Learned estimates of DFT results for known or invented materials

compound	symmetry	case	functional	specific surface energy [J m-2]
BaCu2GeS4	I222	(011) surface	ML-r2SCAN+rVV10	0.54
Br2 Cl3 Tl5(1 1 1) surface	C2/m, no. 12	-	ML-r2SCAN+rVV10	0.24
In2AlAsP2	P1	(100) surface	ML-r2SCAN	0.74
CuBi2OsO7	C2/c	(001) surface	ML-r2SCAN	0.57